Estimated by a model fitted to DFT

{"compound": "CaSnO3 (100) [Pnma] on top of InGaP2 (100) [P-4m2] [zincblende (110)]", "method": "ML-estimated r2SCAN+rVV10", "work of separation W_sep [J m-2]": 1.4}
{"compound": "TiGe2 (001) [Fddd] on top of CdCl2 (0001) [R-3m]", "method": "ML-estimated r2SCAN+rVV10", "remark": "this method failed a lab check: work of separation", "work of separation W_sep [J m-2]": 0.4}
{"compound": "CoSi2 (110) [Fm-3m] on top of ScPtSb (110) [F-43m]", "method": "ML-estimated r2SCAN+rVV10", "remark": "this method failed a lab check: work of separation", "work of separation W_sep [J m-2]": 2.5}
{"compound": "Cr(110) on MgF2(100) (rutile structure)", "method": "ML-estimated r2SCAN+rVV10", "remark": "this method failed a lab check: a work of adhesion's change between two substrates", "work of separation W_sep [J m-2]": 0.6}
{"compound": "Ba3Nb2O8 (0001) [R-3m] on top of CaWO4 (001) [I41/a]", "method": "ML-estimated r2SCAN+rVV10", "work of separation W_sep [J m-2]": 0.5}
{"compound": "Im-3m Mo(110) on P63/mmc BN(0001)", "method": "ML-estimated r2SCAN+rVV10", "remark": "this method failed a lab check: work of separation", "work of separation W_sep [J m-2]": 1.1}
{"compound": "Zr5Ge3 (10-10) [P63/mcm] on top of Ca4Bi2O (001) [I4/mmm]", "method": "ML-estimated r2SCAN+rVV10", "remark": "this method failed a lab check: work of separation", "work of separation W_sep [J m-2]": 1.5}
{"compound": "LaS (100) [Fm-3m] on top of YGe3 (010) [Cmcm]", "method": "ML-estimated r2SCAN+rVV10", "work of separation W_sep [J m-2]": 1.6}
{"compound": "TaSi2 (10-10) [P6422] on top of TmIn3 (110) [Pm-3m]", "method": "ML-estimated r2SCAN+rVV10", "work of separation W_sep [J m-2]": 2.8}
{"compound": "WN (10-10) [P-6m2] on top of Y2C3 (100) [I-43d]", "method": "ML-estimated r2SCAN+rVV10", "work of separation W_sep [J m-2]": 2.2}
{"compound": "InSe (0001) [P63/mmc] on top of Zr2N2S (0001) [P63/mmc]", "method": "ML-estimated r2SCAN+rVV10", "work of separation W_sep [J m-2]": 0.3}
{"compound": "P63/mmc Co(0001) on Pa-3 PdAs2(100)", "method": "ML-estimated r2SCAN+rVV10", "work of separation W_sep [J m-2]": 2.5}
{"compound": "NiTe2 (0001) [P-3m1] on top of GaN (0001)A [P63mc]", "method": "ML-estimated r2SCAN+rVV10", "remark": "this method failed a lab check: work of separation", "work of separation W_sep [J m-2]": 1.1}
{"compound": "Zr (10-10) [P63/mmc] on top of YOF (0001) [R-3m]", "method": "ML-estimated r2SCAN+rVV10", "remark": "this method failed a lab check: work of separation", "work of separation W_sep [J m-2]": 1}
{"compound": "ZrMo2 (110) [Fd-3m] on top of MgF2 (100) [P42/mnm]", "method": "ML-estimated r2SCAN+rVV10", "remark": "this method failed a lab check: work of separation", "work of separation W_sep [J m-2]": 1}
{"compound": "Sr2PdO3 (001) [Immm] on top of ZrO2 (110) [Fm-3m]", "method": "ML-estimated r2SCAN+rVV10", "work of separation W_sep [J m-2]": 1.8}